Machine-learning estimates, not calculations

Migration of the Zr interstitial in zinc blende GaP (F-43m) (4+ charge state) was studied in surrogate r2SCAN, where its migration barrier equals 2.28 eV.
Diffusion of the Zr_Y-v_Y complex in rhombohedral YOF (R-3m) (2- charge state) was studied in surrogate HSE06, where its migration barrier equals 3.24 eV.